Surrogate-model predictions

{"compound": "wurtzite BeO", "system": "interstitial K next to interstitial Ni", "method": "ML-HSE06", "E_B (neutral) [eV]": 1.71}
{"compound": "θ-Al2O3", "system": "nearest-neighbour pair of Hf occupying one Al site and the Na-on-Al substitution", "method": "surrogate HSE06", "charge-conserving binding energy for Hf_Al(+1) + Na_Al(-2) → Hf_Al–Na_Al(-1) [eV]": 1.21}
{"compound": "wurtzite AlN", "space_group": "P63mc", "system": "Fe_Al substitutional defect and interstitial N side by side", "method": "ML-estimated HSE06", "remark": "shallow levels aren't counted", "+1/0 transition level relative to the CBM (downward) [eV]": 3.88}
{"compound": "antiferrodistortive SrTiO3", "system": "interstitial K and Mo substituting for Ti side by side", "method": "ML-HSE06", "binding energy in the neutral charge state [eV]": -0.03}